Machine-learning estimates, not calculations

formula & method & remark & work of separation [J/m²] \\
\hline
Mg₂Si(110) with an YScO₃(001) overlayer & ML-predicted r2SCAN+rVV10 & - & 1.44 \\
LaInO₃(100) with a SrSnO₃(001) overlayer & ML-predicted r2SCAN+rVV10 & - & 2.8 \\
Ho(0001) with an Ir₂Si(001) overlayer & ML-predicted r2SCAN+rVV10 & - & 4.5 \\
CdTe(110) with a Tm₂O₂S(0001) overlayer & ML-predicted r2SCAN+rVV10 & - & 0.34 \\
Pm-3m LiTl(100) on Fm-3m Rb2SnCl6(100) & ML-predicted r2SCAN+rVV10 & this method failed a lab check: work of separation & 0.33 \\
Rh(001)/MgCO₃(101̄4) stack & ML-predicted r2SCAN+rVV10 & this method failed a lab check: a work of adhesion's change between two substrates & 0.71 \\
ZnAs(001) with a Pt₂Si(101) overlayer & ML-predicted r2SCAN+rVV10 & this method failed a lab check: work of separation & 1.78 \\
Ti₅Si₃(0001) with a TmMg(100) overlayer & ML-predicted r2SCAN+rVV10 & - & 2.91 \\
NaInSe₂(011̄2) with a VB(010) overlayer & ML-predicted r2SCAN+rVV10 & this method failed a lab check: work of separation & 2.15 \\
Im-3m Cr(100) on Fm-3m PbF2(111) & ML-predicted r2SCAN+rVV10 & this method failed a lab check: work of separation & 1.07 \\
SnS(100) with a LaCu₂(101̄1) overlayer & ML-predicted r2SCAN+rVV10 & this method failed a lab check: work of separation & 1.24 \\
MgCl₂(0001) with a V(100) overlayer & ML-predicted r2SCAN+rVV10 & this method failed a lab check: work of separation & 0.33 \\